## monolayer Sb2Te3 on RhTe2
ML-r2SCAN+rVV10 with HSE06 band edges results
remark: this method failed a lab check
electron barrier height: 0.24 eV

## monolayer SnO on Ti3C2Cl2
ML-r2SCAN+rVV10 with HSE06 band edges results
remark: this method failed a lab check
electron barrier height: 2.50 eV

## 1L GaTe contacted by Co (0001)
ML-r2SCAN+rVV10 with HSE06 band edges results
remark: this method failed a lab check
electron barrier height: 0.57 eV

## 1L PtTe2 contacted by ZrSiSe
ML-r2SCAN+rVV10 with HSE06 band edges results
remark: this method failed a lab check
electron barrier height: 0.92 eV

## 1L GaTe contacted by Cd (10-10)
ML-r2SCAN+rVV10 with HSE06 band edges results
remark: this method failed a lab check
electron barrier height: 0.53 eV

## 1L ZrSe2 contacted by VSe2
ML-r2SCAN+rVV10 with HSE06 band edges results
remark: this method failed a lab check
electron barrier height: 0.36 eV

## 1L phosphorene contacted by Pt3Sn (111)
ML-r2SCAN+rVV10 with HSE06 band edges results
remark: this method failed a lab check
electron barrier height: 0.44 eV

## 1L MoS2 contacted by Zn (0001)
ML-r2SCAN+rVV10 with HSE06 band edges results
remark: this method failed a lab check
electron barrier height: 0.37 eV

## monolayer SnSe on ZrSiS
ML-r2SCAN+rVV10 with HSE06 band edges results
remark: this method failed a lab check
electron barrier height: 1.33 eV

## 1L WSi2N4 contacted by TaN (100)
ML-r2SCAN+rVV10 with HSE06 band edges results
remark: this method failed a lab check
electron barrier height: 0.09 eV

## 1L MoSe2 contacted by Cu (110)
ML-r2SCAN+rVV10 with HSE06 band edges results
remark: this method failed a lab check
electron barrier height: 0.59 eV

## monolayer ZrS3 on Sn(100)
ML-r2SCAN+rVV10 with HSE06 band edges results
remark: this method failed a lab check
electron barrier height: 0.11 eV